Rough figures, taken from calculations and perturbed at random.

With exchange and correlation described by approximate r2SCAN+rVV10 with HSE06 band edges, the barrier height Φ_Bn for P4/mmm Sr2Nb5O9(001) on Pn-3m Cu2O(110) (remark: this method failed a lab check: a barrier's change between two metals on one substrate) is 0.24 eV.
The E_bind ((C_{O}–Nb_{Hf}) (q = -3) formed from C_{O} (q = -2) + Nb_{Hf} (q = -1), energy released on pairing) for the C_{O}–Nb_{Hf} complex in monoclinic hafnium oxide (P21/c, #14), according to approximate r2SCAN meta-GGA, is -0.5 eV.
For the F_{O}–Y_{Hf} complex in HfZrO4 (HZO) (Pc, #7, alloy with ordered site occupancy), the E_bind (neutral defects, energy released on pairing) at the approximate HSE06 hybrid DFT level of theory is 5.37 eV.
For the v_{C}–v_{C} complex in 4H-silicon carbide, approximate HSE06 hybrid DFT gives the E_bind ((v_{C}–v_{C}) (q = +1) formed from v_{C} (q = 0) + v_{C} (q = +1), energy released on pairing) as 2.13 eV.
Question: For Ca on Zr's site next to Mg on Zr's site in monoclinic ZrO2 (P21/c), what is the E_bind (Fermi level in the middle of the gap, energy released on pairing) in approximate HSE06 hybrid DFT? Answer: about 0.04 eV.
Question: For CdP2(100)/Ta2O5(110), what is the electron barrier from Ta2O5 into CdP2 in approximate r2SCAN+rVV10 with HSE06 band edges? Answer: -0.03 eV.
For the Si0.5Ge0.5/amorphous Ti0.33(Si,Ge)0.67 interface (sample 4) with Ga in place of Si at site 1 of layer 5 (neighboring atoms: 1 Ge and 3 Si), the change in electron Schottky barrier height expected from approximate HSE06 (VASP, unrelaxed) is 1.1 eV.
This section concerns Ca-doped hcp-Co at 450 K, whose most negative segregation energy in approximate r2SCAN meta-GGA is -1.08 eV.
